Estimated by a model fitted to DFT

At the ML-predicted r2SCAN+rVV10 level, TiRe(111) with a VTc(110) overlayer shows a work of interfacial separation of 5.2 J m⁻². According to ML-predicted r2SCAN+rVV10, ScAlN2(100) [wurtzite (11-20)] with a BaMoO3(111) overlayer (remark: this method failed a lab check: work of separation) has a work of interfacial separation of 2.2 J m⁻². According to ML-predicted r2SCAN+rVV10, V3B4(001) with a TiRu(110) overlayer has a work of interfacial separation of 5 J m⁻². According to ML-predicted r2SCAN+rVV10, AlTaO4(010) with an Ag2SiO3(010) overlayer has a work of interfacial separation of 1.4 J m⁻². According to ML-predicted r2SCAN+rVV10, Fm-3m Ca(100) on Fm-3m SrO(100) (remark: this method failed a lab check: work of separation) has a work of interfacial separation of 0.7 J m⁻². According to ML-predicted r2SCAN+rVV10, BaAl2O4(0001) with a SrAgP(0001) overlayer has a work of interfacial separation of 1.6 J m⁻². According to ML-predicted r2SCAN+rVV10, P-3m1 ZrS2(0001) on Pnma BiF3(100) has a work of interfacial separation of 0.3 J m⁻². According to ML-predicted r2SCAN+rVV10, the Li(110)/HfSi(210) (FeB type) interface (remark: this method has passed no lab check, and failed one on pairs that react) has a work of separation (WoS) of 1.8 J m⁻². At the ML-predicted r2SCAN+rVV10 level, MgPSe3(0001) with an IrGe4(0001) overlayer (remark: this method failed a lab check: work of separation) shows a work of interfacial separation of 0.6 J m⁻². At the ML-predicted r2SCAN+rVV10 level, Ta5N6(0001) with an ErSb(100) overlayer shows a work of interfacial separation of 2 J m⁻². At the ML-predicted r2SCAN+rVV10 level, PtS(110) with a KO(110) overlayer shows a work of interfacial separation of 1.4 J m⁻². According to ML-predicted r2SCAN+rVV10, trigonal GeO2(10-11) with an Au(110) overlayer (remark: this method failed a lab check: work of separation) has a work of interfacial separation of 1.3 J m⁻². At the ML-predicted r2SCAN+rVV10 level, trigonal Si3N4(10-10) with a Co2MnGa(110) overlayer (remark: this method failed a lab check: work of separation) shows a work of interfacial separation of 2.6 J m⁻². At the ML-predicted r2SCAN+rVV10 level, I4/mmm Na2HgO2(001) on C2/c LaNbO4(110) shows a work of interfacial separation of 0.8 J m⁻². According to ML-predicted r2SCAN+rVV10, P42/nmc HfO2(001) on I4mm BaSrTi2O6(110) [perovskite (100)] has a work of interfacial separation of 1.6 J m⁻². At the ML-predicted r2SCAN+rVV10 level, V2B3(010) with a PtSn(10-11) overlayer shows a work of interfacial separation of 3.9 J m⁻².